Estimated by a model fitted to DFT

low quartz (SiO2), Ga occupying one Si site directly beside one Sn atom in place of a host Si atom by ML-predicted HSE06 (remark: shallow levels aren't counted) -> ε(+1/0) − E_V 0.16 eV
HfO2 in Pca21, Si substituting for O immediately neighbouring one In atom in place of a host Hf atom by surrogate HSE06 (remark: shallow levels aren't counted) -> energy of the +3/+1 transition above the valence band top 3.04 eV
cubic diamond (C), Mg in place of one C atom paired with interstitial Co by ML-predicted HSE06 (remark: shallow levels aren't counted) -> location of ε(+1/0) above the valence band edge 1.6 eV
wurtzite AlN, Se_N substitutional defect and C occupying one N site on neighbouring sites by ML-estimated HSE06 (remark: shallow levels aren't counted) -> energy of the +2/+1 transition above the valence band top 0.75 eV
baddeleyite (ZrO2), Fe_Zr-Mg_Zr complex by estimated HSE06 (remark: shallow levels aren't counted) -> E(-3/-4) − E_VBM 3.76 eV
4H-SiC, nearest-neighbor pair of a Mn_i interstitial and a Be_i interstitial by ML-predicted HSE06 (remark: shallow levels aren't counted) -> thermodynamic +3/+2 level above the valence band 0.89 eV
tetragonal SrTiO3 in I4/mcm, P on O's site next to Zr on Ti's site by estimated HSE06 (remark: shallow levels aren't counted) -> transition level above valence band (+7/+5) 1.06 eV
corundum (Al2O3), nearest-neighbor pair of a chlorine interstitial and an indium atom occupying an aluminum site by estimated HSE06 (remark: shallow levels aren't counted) -> thermodynamic charge transition level (0/-1) from the valence band 4.38 eV
SiGe, ordered as zinc blende (the real alloy is random), H atom at an interstitial site beside an extra, interstitial C atom by estimated HSE06 (remark: shallow levels aren't counted) -> 0/-1 charge-state transition energy above the VBM 0.55 eV
wurtzite ZnO, nearest-neighbour pair of the Cu-on-Zn substitution and an interstitial F atom by surrogate HSE06 (remark: shallow levels aren't counted) -> ε(+1/0) above the valence band maximum 0.19 eV